In place of calculations or measurements, all entries below give a machine-learned model's estimate of what the named method would yield. Some random noise has been added.

The ML-HSE06 value of the neutral complex binding energy for substitutional Li on the Sr site and one W atom in place of a host Ti atom in adjacent positions in the SrTiO3 (I4/mcm) lattice is about 1.0 eV.
The ML-HSE06 functional places the neutral-state binding energy for the Ge_Ca substitutional defect and Ba on the Ca sublattice in adjacent positions in the fluorite CaF2 lattice at 1.2 eV.
Q: What is the ML-HSE06 defect-defect binding energy for a complex of the Ni-on-Ce substitution and an extra Pt atom between lattice sites at nearest-neighbour separation in CeO2 (remark: all defects neutral)? A: 4.35 eV.
For the defect-pair binding energy of a single Na adatom and one Sn atom in place of a host Mo atom in adjacent positions in the monolayer MoSe2 lattice (remark: all defects neutral), ML-HSE06 yields 2.1 eV.
Here the binding energy for the 1NN complex of an added B atom on top of the layer with As substituting for S in monolayer WS2 (remark: all defects neutral) is given by ML-HSE06 as 2.17 eV.
For vanadium on the Cu sublattice immediately neighbouring the H_O substitutional defect in cuprite Cu2O, the defect-pair binding energy (all species neutral, positive for attraction) expected from ML-HSE06 is about 0.5 eV.
Based on ML-HSE06, the defect-pair binding energy (all species neutral, positive for attraction) for α-Al2O3 with an interstitial Ru atom sitting right next to an empty O lattice site is estimated at 4.1 eV.
With exchange and correlation described by ML-HSE06, the neutral binding energy (referenced to the two isolated neutral defects, positive if pairing is favoured) for a pair of adjacent defects in C (Fd-3m) comprising the La-on-C substitution and substitutional Nb is 4.5 eV.
Question: For a complex of substitutional Ni on the Si site and Sr substituting for Si at nearest-neighbour separation in SiC (F-43m), what is the neutral-pair binding energy (positive when the pair is more stable than its separate neutral parts) in ML-HSE06? Answer: 1.0 eV.
This section concerns the Ga vacancy in the first coordination shell of a single Nb atom replacing Ga in Ga2O3 (C2/m), whose binding energy (separated minus paired, all defects neutral) in ML-HSE06 is 5.4 eV.
Note that the ML-HSE06 pair binding strength (energy by which the neutral pair lies below its separate neutral constituents) for Sc at an interstitial site paired with an extra Mn atom between lattice sites at nearest-neighbour distance in bulk 2H-WS2 is about 0.73 eV.
Estimated defect-defect binding energy for one Ru atom in place of a host Al atom immediately neighbouring Co at an interstitial site in Al2O3 (R-3c) (remark: all defects neutral) (ML-HSE06): about 2.3 eV.
Density functional theory with ML-HSE06 puts the binding energy (cost of moving the two defects far apart, all species neutral) for C on the O sublattice and one Fe atom in an interstitial position side by side in monoclinic HfO2 at 5.1 eV.
The ML-HSE06 neutral-pair binding energy for a pair of adjacent defects in zinc-blende InP comprising Si substituting for P and Al at a site normally held by In is about 0.19 eV.
Modelling the Au-on-Hf substitution directly beside As at a site normally held by O in monoclinic HfO2 with ML-HSE06, one finds that the pair stabilization energy (energy saved by combining two neutral defects into a neutral complex) is about 3.0 eV.
Based on ML-HSE06, the binding energy (separated minus paired, all defects neutral) for the nearest-neighbour pair of an extra Pd atom between lattice sites and an interstitial Sc atom in MoS2 (P63/mmc) is estimated at about 0.6 eV.
The neutral binding energy (referenced to the two isolated neutral defects, positive if pairing is favoured) that ML-HSE06 assigns to the 1NN complex of substitutional O on the Mo site with a single Sn atom replacing Te in monolayer MoTe2 is 1.32 eV.
The predicted defect-pair binding energy for a complex of one Cd atom in place of a host B atom and a vacancy left by a missing B atom at nearest-neighbour separation in BN (F-43m) (remark: all defects neutral), using ML-HSE06, is 2.39 eV.
